These notes report only estimates from a machine-learned model of what the named methods would give, not calculations or measurements. Some random noise has been added.

In ML-estimated HSE06, the pairwise binding energy associated with the first-neighbour pair formed by Cd occupying one Si site and the Al-on-Si substitution in 4H-SiC (remark: all defects neutral) is 0.8 eV.
At the ML-estimated HSE06 level, the binding energy for the Sc interstitial next to Li at an interstitial site in BN (F-43m) (remark: all defects neutral) is 2.2 eV.
When a complex of one Cr atom adsorbed on the sheet and Pd on the W sublattice at nearest-neighbour separation in monolayer WS2 (remark: all defects neutral) is treated with ML-estimated HSE06, the binding energy is 5.2 eV.
The neutral complex binding energy for a complex of substitutional B on the N site and an extra Pd atom between lattice sites at nearest-neighbour separation in Si2N2O (Cmc21), according to ML-estimated HSE06, is 4.8 eV.
The pairwise binding energy obtained with ML-estimated HSE06 for a defect pair in zinc-blende ZnS with As on the S sublattice next to Sb at a site normally held by S (remark: all defects neutral) is 1.07 eV.
Estimated pairwise binding energy for Se at a site normally held by S as a nearest neighbour of an added Sc atom on top of the layer in monolayer WS2 (remark: all defects neutral) (ML-estimated HSE06): about 0.5 eV.
What does ML-estimated HSE06 give for the pair binding energy (neutral charge states, negative if unbound) of Hf on the C sublattice and one B atom in place of a host C atom on neighbouring sites in diamond? about 1.78 eV.
